Estimates for ideal, clean interfaces

| Formula | Functional | Remark | Interfacial work of separation [J/m²] |
|---|---|---|---|
| Ce(111) bonded to B-ended aluminium diboride-structured MgB2(10−14) | estimated r²SCAN+rVV10 | this method has passed no lab check, and failed one on pairs that react | 2.7 |
| CoAl2O4(110) with a BiInO3(100) overlayer | estimated r²SCAN+rVV10 | - | 2.7 |
| NbBO4(110) with a MgSe(100) overlayer | estimated r²SCAN+rVV10 | - | 0.4 |
| VIr3(100) with a Ni3P(100) overlayer | estimated r²SCAN+rVV10 | - | 4.7 |